Values estimated by a neural network for real and hypothetical materials (not calculations)

When Sc2Nb3Sb3O18 (Pna21) is calculated with ML-r²SCAN, of the electrons alone, at long wavelengths, the refraction index is 2.1.

When CaO2 (P321) is calculated with ML-PBE0, of the electrons alone, at long wavelengths, the refraction index is 1.7.